## spiroffite-type Co2Te3O8
ML-r2SCAN+U and PBEsol+U results
εs: 14.1

## Zr2Ag3 (space group P4/nmm)
ML-r2SCAN results
modulus of rigidity: 45.1 GPa